Be6BBr3F12 in R-3m, #166 by ML-HSE06 -> estimated bandgap energy 5.60 eV
LiSbSe2 in Pnma, #62 by ML-G0W0 with spin-orbit coupling -> estimated bandgap energy 1.96 eV
AgAsS2 in P21 by ML-HSE06 -> estimated bandgap energy 1.90 eV
CaZnIrO5 in C2/c, #15 by ML-HSE06 -> estimated bandgap energy 1.50 eV
YCeCuS4 in P2_1/m, #11 by ML-HSE06 -> estimated bandgap energy 0.56 eV
Cs3KMn2Br8 in P-3m1, #164 by ML-HSE06 -> estimated bandgap energy 4.84 eV
ZrNi5Pt6 in Immm, #71 by ML-HSE06 -> estimated bandgap energy 0.00 eV
C8H10N4O5 in P-1, #2 by ML-HSE06 -> estimated bandgap energy 3.56 eV